Machine-learning estimates for real and hypothetical materials (not first-principles results):

BaLaInO4 (space group Pca21), O on La's site by ML-r²SCAN with HSE06 band edges (remark: further charges may be stable) => E(1-/0) - E_VBM 1.18 eV